{"compound": "Tl₂PbMgO₆", "space_group": "#146", "system": "N replacing O", "method": "ML-r2SCAN with HSE06 band edges", "remark": "further charges may be stable", "(-/0) defect level above the top of the valence band [eV]": 1.46}